The ML-estimated average atomic volume characteristic of PrHWO5 is 11.1 Å³.

H₄O₈SrV₂'s room-temperature ML-estimated atomic volume is 10.81 Å³.

The ML-estimated volume per atom exhibited by BaCe₂S₅Sr is 26 Å³/atom.

Note that the room-temperature ML-estimated atomic volume Ω of C₃H₇IO₄P is 12.5 Å³.